Surrogate-model predictions for known or invented materials

With ML-r2SCAN, we obtain for Y8CuBi4 [Pnnm] a plasma energy of 1.66 eV.
Calculations on GaAs(001) covered by Pd3P with ML-r2SCAN with HSE06 band edges (remark: this method failed a lab check) yield an electron barrier height of 0.72 eV.
Calculations on NaAsF6 [R-3] with ML-r2SCAN+rVV10 yield an electron band mass of 0.91 m0.
With ML-r2SCAN with HSE06's shift, we obtain for amorphous Si0.59Ge0.3P0.07B0.04O2.015 (remark: a learned potential made the glass; this method failed a lab check) a predicted optical band gap (Tauc) of 5.91 eV.
Calculations on Sn3AlY4 [Pmm2, no. 25] with ML-r2SCAN yield a shear modulus of 42.5 GPa.
Calculations on In0.5Al0.0625Ga0.4375As/InxAl1−xSb (x = 0.25) grown on InAs(001) with ML-HSE06 with spin–orbit coupling (remark: this method failed a lab check) yield a conduction-band offset (In0.25Al0.75Sb minus In0.5Al0.0625Ga0.4375As) of 1.19 eV.
Calculations on GaAs/In0.125Ga0.875As0.75P0.25 on AlAs(001) with ML-HSE06 with spin–orbit coupling (remark: this method failed a lab check) yield a valence-band offset (GaAs minus In0.125Ga0.875As0.75P0.25) of 0.08 eV.
With ML-r2SCAN, we obtain for Ba2ZnSb2Os2O11 [C2, no. 5] a low-frequency dielectric constant of 17.8.
Calculations on Zn2CaAs2 [P-3m1, no. 164] with ML-HSE06 yield a high-frequency dielectric constant ε_∞ of 10.4.
With ML-r2SCAN+rVV10, we obtain for Sc2CBr2 [P-3m1, no. 164] an electron band mass of 0.56 m0.
Calculations on amorphous In0.67W0.17Ge0.13Si0.03O1.835 with ML-r2SCAN+rVV10 (remark: a learned potential made the glass) yield a density of 6.48 g/cm^3.
With ML-r2SCAN, we obtain for GaLaBaBr8 [P63mc, no. 186] an E_form of -1.86 eV/atom.